Source of all values: a machine-learned model estimating the named method's output, not calculations or measurements. Some random noise has been added.

For reference, the ML-DFT-r2SCAN interfacial segregation energy (energy at the preferred interface site, taking the semiconductor interior as zero) for Zn on a host lattice site in the interfacial region of Mo/Si (001) (remark: an idealized interface) is -1.68 eV.
ML-DFT-HSE06 predicts the trap binding energy (last interstitial only, all species neutral, positive if trapped) for Sc at an interstitial site trapped by a vacancy whose nearest neighbours include three Sb in Si to be about 2.2 eV.
If ML-DFT-HSE06 is used for interstitial Ag next to interstitial W in diamond-cubic Ge (Fd-3m), the resulting binding energy E_b for neutral defects (positive = bound) is 0.5 eV.
If ML-DFT-r2SCAN is used for interstitial Sc in the interfacial region of ReSi/Si (111) (remark: an idealized interface), the resulting interfacial segregation energy is -1.7 eV.
For Au (111) in contact with Mo-terminated MoB2 (0001) (rhombohedral MoB2 structure) across an interface containing 0.86 ML of Ti (remark: not checked against measurements), the work of adhesion (energy per area to part the interface into relaxed surfaces, leaving the impurity where the energy is lower) at the ML-DFT-r2SCAN level of theory is 4.0 J/m2.
Q: What is the ML-DFT-HSE06 Eb (neutral pair from neutral constituents, > 0 is attractive) for F on C's site next to interstitial Li in 3C-SiC (F-43m)? A: about 1.0 eV.
